Rough figures, taken from calculations and perturbed at random.

For the As-on-Si defect in atomic layer 2 (site 4, next to 4 Si atoms) of the Si/amorphous Mo<sub>0.33</sub>Si<sub>0.67</sub> junction, sample 2, the approximate r2SCAN (VASP, relaxed) E<sub>seg</sub> relative to the bulk is -0.64 eV.
For Sn_Si at the a-Ti<sub>0.62</sub>(Si,Ge)0.38/Si<sub>0.5</sub>Ge<sub>0.5</sub> contact (sample 3, plane 1, site 1, neighbors: 3 Ti, 2 Ge, 1 Si), the E<sub>seg</sub> relative to the bulk expected from approximate r2SCAN (Ansatz, on VASP's structure, k points: 4, spin orbit: False) is about -0.33 eV.
The short answer is that the approximate r2SCAN (Ansatz, unrelaxed) E<sub>seg</sub> relative to the bulk for B substituting for Si in atomic layer 2 of the interface between amorphous Ti<sub>0.33</sub>Si<sub>0.67</sub> and Si (site 4, coordinated by 1 Ti and 4 Si, sample 1) is about -0.46 eV.
If approximate r2SCAN (VASP, relaxed, force limit: 0.01) is used for the S-doped a-Ti<sub>0.50</sub>Ge<sub>0.50</sub>/Ge contact (sample 2, dopant on Ge site 7 in the film, coordination 4 Ti + 1 Ge), the resulting E<sub>seg</sub> relative to the bulk is -2.9 eV.
Q: What is the approximate HSE06 with spin–orbit coupling E<sub>seg</sub> relative to the bulk for B for Ge in plane 1 (site 3, with 3 Ti, 1 Ge and 1 Si as neighbours) at a contact of amorphous Ti0.50(Si,Ge)0.50 on Si0.5Ge0.5, sample 13? A: 0.9 eV.
For Ga for Si in plane 3 (site 4, with 4 Si as neighbours) at a contact of amorphous Co0.50Si0.50 on Si, sample 3, the E<sub>seg</sub> relative to the bulk at the approximate HSE06 with spin–orbit coupling level of theory is -0.4 eV.
Going by approximate HSE06 with spin–orbit coupling, the E<sub>seg</sub> relative to the bulk for P substituting for Si in the film (site 1, 2 Ge and 2 Si neighbors) of the amorphous Ti<sub>0.50</sub>(Si,Ge)0.50/Si<sub>0.5</sub>Ge<sub>0.5</sub> contact (sample 11) should be about -1.2 eV.
In this work, the E<sub>seg</sub> relative to the bulk for the Al-on-Si defect in atomic layer 3 (site 1, next to 4 Si atoms) of the Si/amorphous Ni<sub>0.50</sub>Si<sub>0.50</sub> junction, sample 1 at the approximate r2SCAN (VASP, relaxed) level is about -0.85 eV.
